The following values are all machine-learning estimates of the named functional's results, rather than calculations or measurements. Some random noise has been added.

Method: ML-HSE06; property: binding energy (positive if they attract) (between neutral defects); structure: Al on Ge's site next to interstitial F in diamond-cubic Ge (Fd-3m); value: about 1.2 eV.
The entry for the complex formed by Ag at a substitutional site and O at a substitutional site in Si-I records the ML-HSE06 binding energy of the complex (isolated defects minus complex) for neutral pair from neutral constituents as 1.8 eV.
Within ML-HSE06, the total binding energy (fully separated minus clustered, neutral charge states throughout) for a complex of one vacancy and one B and one N on adjoining lattice sites in diamond cubic Si (Fd-3m) comes to 3.22 eV.
The ML-r²SCAN prediction for the relaxed film-substrate work of separation of Ta(110) on C-terminated Ti₃AlC(111) with a sheet density of 6.7e14 Mg atoms per cm² where the two meet (remark: not checked against measurements) is 2.1 J m⁻².
In ML-HSE06, the binding energy of the added interstitial associated with the dopant-decorated vacancy C2V in Ge (germanium) with interstitial F attached (remark: all defects neutral) is about 2.3 eV.
The ML-HSE06 result for the binding energy (neutral pair from neutral constituents, positive means attraction) of Si on N's site next to interstitial Ti in h-BN (P63/mmc) is about 3.9 eV.
Modelling a complex of one vacancy and two As and one Mg on adjoining lattice sites in diamond cubic Si with ML-HSE06, one finds that the cluster binding energy (isolated neutral vacancy and dopants minus the neutral cluster) is 5.8 eV.
Here the pair binding energy (neutral defects, energy cost of separating the pair) for the Pd–Ag complex (PdSi–AgGe) in zinc-blende SiGe (an ordered alloy) is given by ML-HSE06 as 0.9 eV.
Next is the P_{Ge}-Sn_{Si} associate in zinc-blende SiGe (F-43m, no. 216, ordered alloy phase), where ML-HSE06 puts the binding energy of the complex for neutral defects (positive means attraction) at 0.9 eV.
Within the ML-r²SCAN approximation, the interfacial work of separation for BaO-terminated BaZrO₃(001) coated with Sr(001), with N at 1 monolayer coverage at the boundary (remark: not checked against measurements) takes the value about 0.2 J m⁻².
At the ML-HSE06 level, the complex binding energy (energy cost of separating the pair) for neutral defects for the Y-F pair (Y_Ge–F_Ge) in zinc blende Si₀.₅Ge₀.₅ (ordered alloy) is 3.66 eV.
The ML-r²SCAN+rVV10 data give the relaxed film-substrate work of separation for the RuAl(110)-on-WC-terminated W₂C(110) interface carrying N at a coverage of 3/4 ML (remark: this method has passed no lab check, and failed one on pairs that react) as 2.3 J m⁻².
Property: binding energy of the complex (neutral pair from neutral constituents, isolated defects minus complex); system: a nickel interstitial defect complexed with a substitutional tellurium impurity at the phosphorus site in zincblende InP; ML-HSE06 value: -0.05 eV.
